Approximate values: calculated results with some random noise added.

We consider a TiPtSn(100) (F-43m)/CaCl2(010) (Pnnm) heterostructure, for which the approximate r²SCAN+rVV10 with HSE06 band edges electron barrier from CaCl2 into TiPtSn is -1.7 eV.
The value we adopt for the approximate r²SCAN+rVV10 with HSE06 band edges electron barrier from Sr2In2O5 into BiInO3 of a BiInO3(110) (Pna21)/Sr2In2O5(100) (Ima2) heterostructure is about 0.81 eV.
Entry for a CdS(10-10) (P63mc)/Y2GeO5(10-1) (C2/c) heterostructure: approximate r²SCAN+rVV10 with HSE06 band edges electron barrier from Y2GeO5 into CdS = about -1.65 eV.
For a system consisting of an AlInAs2(100) (P-4m2) [zincblende (110)]/Rh2S3(100) (Pbcn) heterostructure, the approximate r²SCAN+rVV10 with HSE06 band edges electron barrier from Rh2S3 into AlInAs2 is 0.58 eV.
Note that the approximate r²SCAN+rVV10 with HSE06 band edges electron barrier from BaTiO3 into InP for F-43m InP(110) on P4mm BaTiO3(100) is about 0.3 eV.
This section concerns a CdTe(100) (F-43m)/MgSe2(100) (Pa-3) heterostructure, whose electron barrier from MgSe2 into CdTe in approximate r²SCAN+rVV10 with HSE06 band edges is -0.77 eV.
Q: What is the approximate r²SCAN+rVV10 with HSE06 band edges electron barrier from Cu2ZnGeTe4 into CsBr for a CsBr(100) (Pm-3m)/Cu2ZnGeTe4(001) (I-4) heterostructure? A: 4.96 eV.
[approximate r²SCAN+rVV10 with HSE06 band edges] The electron barrier from Sb2Te3 into LaAlO3 for a LaAlO3(110) (Pm-3m)/Sb2Te3(0001) (R-3m) heterostructure is about 1.92 eV.
